Machine-learning estimates, not calculations

Formula	Symmetry	System	Theory	Remark	Result
ferroelectric orthorhombic hafnia	-	complex of a Zr-on-Hf substitution and a P-on-Hf substitution	ML-estimated hybrid DFT (HSE06)	-	pairing energy (positive means attraction) for $\mathrm{P_{Hf}}^{3-}$ + $\mathrm{Zr_{Hf}}^{0}$ ⇌ ($\mathrm{P_{Hf}}$–$\mathrm{Zr_{Hf}}$)$^{3-}$ 0.16 eV
4H-silicon carbide	P6$_3$mc	complex of a Ti-on-Si substitution and a K-on-Si substitution	surrogate hybrid DFT (HSE06)	shallow levels aren't counted	(0/-) CTL above the VBM 0.94 eV
β-Ga2O3	C2/m	Fe on Ga's site next to Ti on Ga's site	ML-hybrid DFT (HSE06)	-	pairing energy (positive means attraction) for $\mathrm{Fe_{Ga}}^{-}$ + $\mathrm{Ti_{Ga}}^{0}$ ⇌ ($\mathrm{Fe_{Ga}}$–$\mathrm{Ti_{Ga}}$)$^{-}$ 0.04 eV
corundum (aluminum oxide)	-	complex of interstitial Cr and a Ge-on-Al substitution	estimated hybrid DFT (HSE06)	shallow levels aren't counted	(4+/3+) CTL above the VBM 1.12 eV
Ru	P63/mmc	Y migration by the vacancy mechanism, hcp, on Ru's site, paired with a vacancy of Ru	estimated DFT (r2SCAN)	-	migration barrier 2.66 eV
AlN (aluminum nitride)	-	complex of a native N interstitial and a Cl-on-N substitution	estimated hybrid DFT (HSE06)	shallow levels aren't counted	(-/2-) CTL above the VBM 5.52 eV
HfZrO$_4$ (HZO)	Pc	complex of a W-on-Hf substitution and an As-on-Hf substitution, ordered alloy	ML-hybrid DFT (HSE06)	shallow levels aren't counted	(-/3-) CTL above the VBM 4.72 eV
AlAs	F-43m	W migration by the interstitial mechanism, zinc-blende, charge +4	ML-predicted DFT (r2SCAN)	-	migration barrier 1.86 eV